{"formula": "Ca2NbMo3Ir2Pd", "sg": "No. 25", "xc": "ML-DFT (r2SCAN)", "root-mean-square Fermi velocity [×10⁵ m/s]": 3.49}
{"formula": "BaRuHgB2", "sg": "I-4m2", "xc": "ML-DFT (r2SCAN)", "optical absorption per unit volume of a small spherical particle in water between 700 and 1350 nm [μm²/μm³]": 7.05}
{"formula": "Ca3GeSi2O9", "sg": "No. 2", "xc": "ML-DFT (r2SCAN)", "B/G ratio": 1.97}
{"formula": "Ca2HgAs2", "sg": "Cmc21", "xc": "ML-r²SCAN+SOC", "r2SCAN gap with SOC [eV]": 0.59}
{"formula": "AsOF", "sg": "No. 4", "xc": "ML-r²SCAN and r²SCAN+rVV10", "refr. index": 1.71}
{"formula": "K5Y2Ho3Se10", "sg": "No. 38", "case": "at a temperature of 300 K", "xc": "ML-r²SCAN+rVV10", "median mean free path of heat carriers [nm]": 21.7}
{"formula": "Ba3Zn4Ga2Ag2Au", "sg": "I-4", "xc": "ML-DFT (r2SCAN)", "mean imaginary part of the interband dielectric function from 800 to 2500 nm": 37.7}
{"formula": "MoCrAs2", "sg": "No. 26", "xc": "ML-DFT (r2SCAN)", "predicted band gap in the presence of spin-orbit coupling [eV]": 0.00}
{"formula": "SrGa4Sb2O12", "sg": "No. 87", "case": "at a temperature of 300 K", "xc": "ML-DFT (r2SCAN)", "thermal diffusivity due to phonons [mm²/s]": 1.38}
{"formula": "tetragonal ZrO2(101)/rhombohedral Y6WO12(10-11)", "xc": "ML-r²SCAN+rVV10", "shortest nearest-neighbour distance across the interface [angstrom]": 2.01}
{"formula": "GaTeI", "sg": "No. 14", "case": "at a temperature of 300 K", "xc": "ML-r²SCAN+rVV10", "percentage contribution of four-phonon processes to the scattering of heat-carrying phonons": 16.0}
{"formula": "ScRh2Co2", "sg": "P4/mbm", "xc": "ML-DFT (r2SCAN)", "ρλ product along the least favorable axis [×10⁻¹⁶ Ω m²]": 18.9}